Estimated by a model fitted to DFT

InP (F-43m), Mn migration by the vacancy mechanism, zinc-blende, on In's site, paired with a vacancy of In, charge +1 / surrogate r2SCAN / migration barrier 2.2 eV